A fitted model's guesses (not calculations):

| Crystal | Space group | Theory | Bulk modulus B_0 [GPa] |
|---|---|---|---|
| HfS5Sm2 | P-1 | ML-r2SCAN | 76 |
| Si4W3Y2 | P21/c | ML-r2SCAN | 178 |
| Ti3AlZn2N6 | R3m | ML-r2SCAN | 226 |
| CuRbY6 | P4/mmm | ML-r2SCAN | 28 |
| CaCo4Zn8 | I4/mmm | ML-r2SCAN | 106 |
| BiLi2O6Sb | P2/c | ML-r2SCAN | 96 |
| Ca4Ni15Pd5 | Pmmm | ML-r2SCAN | 130 |
| YNbN2 | Pnma | ML-r2SCAN | 221 |
| As3S8Si3TeW4 | P-6 | ML-r2SCAN+rVV10 | 43 |
| ThO2 | P-3m1 | ML-r2SCAN+rVV10 | 166 |
| CoNbSc4 | Fm-3m | ML-r2SCAN | 77 |
| Se8SrZn7 | F-43m | ML-r2SCAN | 58 |